Approximate values from a learned model for materials that may not exist (not first-principles results)

W3SnO8 (Ia-3) by ML-DFT-r2SCAN => ε_inf 8.02